Rough figures, taken from calculations and perturbed at random

compound  space group  case  functional  remark  result
2H-AlN  -  Y_Al-Zr_Al complex  approximate HSE06  -  binding energy (positive if they attract) (Fermi level at the valence band's top) 0.05 eV
beta-Si3N4  P63/m  single C atom replacing Si as a nearest neighbour of Mg occupying one Si site  approximate HSE06  -  ε(-1/-2) above the valence band maximum 2.34 eV
wurtzite GaN  -  nearest-neighbor pair of a Zn atom occupying a Ga site and a C atom occupying a N site  approximate HSE06  -  pair binding energy at total charge -2 -0.68 eV
GeO2  P42/mnm  migration of interstitial Zn, rutile, charge +2  approximate r2SCAN  -  migration barrier (along [0 0 1]) 0.03 eV
NiSi2  Fm-3m  interstitial B atom, fluorite-type  approximate r2SCAN  -  migration barrier (at least along [1 0 0]) 0.04 eV
β-Ga2O3  -  beryllium at a gallium site next to titanium at a gallium site  approximate HSE06  -  binding energy with pair and constituents neutral 2.59 eV
θ-Al2O3  -  nearest-neighbor pair of a missing Al atom and N at an O site  approximate HSE06  N_O–v_Al can rearrange into a lower defect  energy gain upon N_O(0) + v_Al(-2) → N_O–v_Al(-2) 1.06 eV
fluorite CaF2  -  complex of Na at a Ca site and Na replacing a Ca atom  approximate HSE06  -  neutral complex dissociation energy 0.68 eV
In2O3  Ia-3  interstitially diffusing As, q = +3, bixbyite  approximate HSE06  -  hopping barrier for long-range diffusion (in all three dimensions) 2.08 eV
zinc-blende GaP  F-43m  vacant Ga site directly beside Cd occupying one Ga site  approximate HSE06  Cd_Ga–v_Ga(0) can rearrange into a lower defect; the host may rearrange around Cd_Ga–v_Ga(0); Cd_Ga–v_Ga can rearrange into a lower defect; v_Ga can rearrange into a lower defect  pair binding energy (Cd_Ga(-1) + v_Ga(0) + h⁺ → Cd_Ga–v_Ga(0)) 1.75 eV
HfZrO4  Pc  aluminum replacing a zirconium atom paired with fluorine substituting for oxygen, an ordered alloy  approximate HSE06  -  binding energy (positive if they attract) (between neutral defects) 5.39 eV
diamond-cubic Ge  -  nearest-neighbour configuration of a single Ge vacancy and the Al_Ge substitutional defect  approximate HSE06  Al_Ge–v_Ge(-2) may not be converged  binding energy evaluated at the valence band's top 0.91 eV
monoclinic HfO2  P21/c  W on the Hf site paired with Y in place of one Hf atom  approximate HSE06  -  binding energy associated with W_Hf(0) + Y_Hf(-1) → W_Hf–Y_Hf(-1) -0.02 eV
zinc-blende SiGe  -  first-neighbour pair formed by the B-on-Si substitution and substitutional Sn on the Ge site, an ordered alloy  approximate HSE06  B_Si–Sn_Ge(-1) can rearrange into a lower defect; B_Si(-1) can rearrange into a lower defect; Sn_Ge(0) can rearrange into a lower defect  pair binding energy at total charge -1 0.25 eV
diamond cubic Si  Fd-3m  nearest-neighbour configuration of the Bi_Si substitutional defect and the Te_Si substitutional defect  approximate HSE06  -  binding energy in the neutral charge state 0.81 eV
hafnon, HfSiO4  -  nearest-neighbor pair of a N_O substitution and substitutional Al on the Si sublattice  approximate HSE06  Al_Si–N_O(+4) has rearranged away from the named sites; N_O(+5) may not be converged; the host may rearrange around N_O(+5)  pair binding energy at total charge +4 4.31 eV
zinc-blende CdTe  F-43m  As_Te substitutional defect adjacent to one As atom in place of a host Te atom  approximate HSE06  a lower state of As_Te–As_Te(+1) may be missing; the host may rearrange around As_Te(+1)  defect-pair binding energy for As_Te(0) + As_Te(+1) → As_Te–As_Te(+1) 0.58 eV
zircon (ZrSiO4)  -  missing silicon atom beside a F_O substitution  approximate HSE06  F_O–v_Si(+1) can rearrange into a lower defect; the host may rearrange around F_O–v_Si(+1); F_O–v_Si can rearrange into a lower defect  position of the +1/0 level above the VBM 1.45 eV
hexagonal La2O3  -  N occupying one O site adjacent to a single Sr atom replacing La  approximate HSE06  N_O(+4) may not be converged  binding energy (attraction positive) for N_O(+4) + Sr_La(-1) → N_O–Sr_La(+3) 0.78 eV
4H-SiC  -  Al on Si's site next to O on C's site  approximate HSE06  -  location of ε(+1/0) above the valence band edge 3.1 eV
alpha-quartz SiO2  P3221  B on Si's site next to C on Si's site  approximate HSE06  the host may rearrange around B_Si–C_Si(+1)  charge-conserving binding energy for B_Si(0) + C_Si(+1) → B_Si–C_Si(+1) 0.7 eV
GaAs  F-43m  interstitial Na, q = +1, zinc-blende  approximate r2SCAN  -  migration barrier (in all three dimensions) 1.2 eV
bixbyite Y2O3  -  interstitial La atom [+3]  approximate r2SCAN  -  migration barrier (in all three dimensions) 1.39 eV
anatase TiO2  -  interstitially diffusing Zn in the +2 charge state  approximate HSE06  -  diffusion barrier (in all three dimensions) 0.78 eV
LiTaO3  R3c  migration of interstitial Al, rhombohedral, charge +3  approximate HSE06  -  migration enthalpy (within the (0 0 1) plane) 2.77 eV
cubic diamond (C)  -  O_C-S_C pair  approximate HSE06  O_C–S_C(0) has rearranged away from the named sites; O_C–S_C(-1) has rearranged away from the named sites  thermodynamic charge transition level (0/-1) from the valence band 3.52 eV
sinoite (Si2N2O)  -  C_N-C_N complex  approximate HSE06  -  complex binding energy, C_N(+1) + C_N(+1) → C_N–C_N(+2) 0.63 eV
monoclinic ZrO2  P21/c  complex of N in place of one O atom and Si at a Zr site  approximate HSE06  -  energy gain upon N_O(-1) + Si_Zr(0) → N_O–Si_Zr(-1) 0.5 eV
rhombohedral LaAlO3  -  nearest-neighbor pair of a vacant oxygen site and a Si_Al substitution  approximate HSE06  -  ε(+2/+1) − E_V 3.36 eV
SnO  -  diffusing Au interstitials with charge +1, tetragonal  approximate r2SCAN  -  migration barrier (within the (0 0 1) plane) 0.68 eV
zinc-blende InP  F-43m  C_P-V_In pair  approximate HSE06  C_P–v_In can rearrange into a lower defect; v_In can rearrange into a lower defect  binding energy of the -3 complex -0.13 eV
bulk 2H-MoS2  -  W at a site normally held by Mo immediately neighbouring the N-on-S substitution  approximate HSE06  -  fixed-charge binding energy (q = 0) -0.12 eV